ScMgPd3 in Cmcm, No. 63 by ML-r2SCAN meta-GGA -> interband part of Im ε(ω) at a photon energy of 2 eV 12.0